Rough figures, taken from calculations and perturbed at random.

Evaluating the metastable transition level (5−/6−) above Ev for a pair made of B at the Be position and B at the Be position (BBe–BBe) in wurtzite beryllium oxide (remark: B_Be–B_Be(-6) has rearranged away from the named sites; some electrons of B_Be–B_Be(-6) may be the host's own; B_Be–B_Be(-6) may not be converged) with approximate HSE06 hybrid DFT gives 8.21 eV.
Approximate HSE06 hybrid DFT predicts the change in the band offsets of Si0.5Ge0.5 relative to Si for Pb replacing Ge or Si at the interface between Si0.5Ge0.5 and the Si(111) substrate (1.95 x 10^14 cm^-2) (remark: the alloy is an ordered stand-in) to be about -0.02 eV.
For a pair made of Al at the Hf position and interstitial Cu (Al_Hf–Cu_i) in monoclinic hafnium oxide, approximate HSE06 hybrid DFT gives the complex binding energy (neutral pair from neutral constituents, > 0 is attractive) as 5.52 eV.
Q: What is the approximate r2SCAN meta-GGA conduction band offset of Si0.5Ge0.5 with respect to Si for the interface of Si0.5Ge0.5 on Si(001) (remark: the alloy is an ordered stand-in)? A: 0.06 eV.
For the energy of segregation to the interface from within AlAs of Be substituting for Al or Ga at the AlAs/GaAs(001) interface (1.56 x 10^14 cm^-2), approximate HSE06 hybrid DFT yields about -0.4 eV.
